{"compound": "V4CoNi2S2O18", "space_group": "R-3c", "method": "ML-r2SCAN+U", "m_e* [m₀]": 14.2}